Surrogate-model predictions

## m-HfO2, interstitial Cr next to interstitial N
ML-HSE06 results
stabilization energy of the pair in Cr_i(+4) + N_i(+2) → Cr_i–N_i(+6): -1.48 eV

## ZrO2, +3 state of mobile interstitial Ta, tetragonal
ML-r2SCAN results
diffusion barrier: 2.15 eV

## Al2O3, Se_O bound to a nearest-neighbour O vacancy carrying total charge 0, θ-phase
estimated r2SCAN results
diffusion barrier: 4.21 eV

## wurtzite GaN, N vacancy with a single F atom replacing N as its nearest neighbour
ML-HSE06 results
binding energy (attraction positive) for F_N(0) + v_N(+1) → F_N–v_N(+1): 0.74 eV

## 4H-SiC, 1NN complex of the F_i defect with B substituting for Si
ML-HSE06 results
complex binding energy, B_Si(-1) + F_i(+1) → B_Si–F_i(0): 1.92 eV